Formula & Theory & Remark & n-type barrier height [eV] \\
\hline
Ge(111) with a TaNi2 overlayer & ML-r2SCAN with HSE06 band edges & this method failed a lab check & 0.6 \\
Er5Si3 on GaP(110) & ML-r2SCAN with HSE06 band edges & this method failed a lab check; 4f levels left out & 1.0 \\
In2AsP(110) with a PdIn overlayer & ML-r2SCAN with HSE06 band edges & this method failed a lab check & 0.0 \\
Ge(001) with a MoSi2 overlayer & ML-r2SCAN with HSE06 band edges & this method failed a lab check & 0.6 \\
AlGaN2(10-10) with a WB2 overlayer & ML-r2SCAN with HSE06 band edges & this method failed a lab check & 1.5 \\
SiGe(001) with a Rh2P overlayer & ML-r2SCAN with HSE06 band edges & this method failed a lab check & 0.7 \\
AlGaN2(000-1) with a Co2Si overlayer & ML-r2SCAN with HSE06 band edges & this method failed a lab check & 1.9 \\
Zr3Si2 on 6H-SiC(0001) & ML-r2SCAN with HSE06 band edges & this method failed a lab check & 0.7 \\
ZnTe(110) with a TiSb overlayer & ML-r2SCAN with HSE06 band edges & this method failed a lab check & 1.1 \\
Ca5Au2 on ZnO(000-1) & ML-r2SCAN with HSE06 band edges & this method failed a lab check & -0.1 \\
Ni3Sb on O-terminated diamond(001) & ML-r2SCAN with HSE06 band edges & this method failed a lab check & 2.9 \\
Ni2B on N-terminated diamond(001) & ML-r2SCAN with HSE06 band edges & this method failed a lab check & 3.2 \\
6H-SiC(000-1) with a Zr2Cu overlayer & ML-r2SCAN with HSE06 band edges & this method failed a lab check & 1.0 \\
Ge(110) with a ScNiSi overlayer & ML-r2SCAN with HSE06 band edges & this method failed a lab check & 0.4 \\
PtPb4 on β-Ga2O3(100) & ML-r2SCAN with HSE06 band edges & this method failed a lab check & 0.4 \\
AlN(0001) with a Rh2Sn overlayer & ML-r2SCAN with HSE06 band edges & this method failed a lab check & 2.5 \\